Within ML-r2SCAN+rVV10, monoclinic Cl2H9NNb3O2Rh in No. 14 is found to have an estimated least direct gap of 1.42 eV.
Within ML-r2SCAN+rVV10 with HSE06 band edges, Se vacancy in SnSe2 in I-42d (in the growth that favours it most) (remark: further charges may be stable) is found to have a formation energy with Fermi level at valence band top (charge -1) of 2.37 eV.